Estimates, from a fitted model

For each compound: ML-estimated elastic constant c11 [GPa]; ML-estimated room-temperature thermal conductivity [W/m·K]; ML-estimated bulk modulus [gigapascals]
cubic Ho0.15Ce0.85O2 [Fm-3m] 380, 7.3, 201
LaHf3F15 130, 2.30, 65
Lu0.5Tb0.5 77, 10.6, 43.9
Al0.784Si0.016Co6.32W0.88 280, 20.2, 210
Sn0.05Ir0.95 533, 61, 346
RbEu3H2I5 43, 0.94, 19.0
Sc6Mn23 160, 7.5, 106
Y2Te2S7 80, 1.90, 39.2
GeN 130, 51, 84
Ba0.9Eu0.1TiO3 250, 3.12, 126
La0.1Nd0.9 53, 9.1, 31.9
Tl3GePSe4 36, 0.340, 21.3
LuCo2Al2C 270, 12.4, 155
CeIn4 90, 18.4, 59
cubic Fe0.08Cu0.92 [Fm-3m] 180, 85, 140
Mn2.28Co0.15Fe0.47Ca0.12Al1.98Si3O12 300, 4.28, 177